Machine-learning estimates, not calculations

Crystal; Functional; Remark; Work of separation per unit area [J m⁻²]
tetragonal TiSb₂(101)/tetragonal AlInP₂(100) [zincblende (110)] junction; ML-predicted r²SCAN+rVV10; this method failed a lab check: work of separation; 1.07